Rough figures, taken from calculations and perturbed at random

[approximate HSE] monoclinic HfO2 in P21/c, Ba on Hf's site next to interstitial Cu: binding energy for Ba_{Hf}²⁻ + Cuᵢ⁻ → (Ba_{Hf}–Cuᵢ)³⁻ (isolated defects minus complex) = 0.41 eV